Estimated by a model fitted to DFT

1. monoclinic MoTe2(001) on top of cubic GaSb(110): surrogate r2SCAN+rVV10 (remark: this method failed a lab check: work of separation) work of separation 0.2 J/m²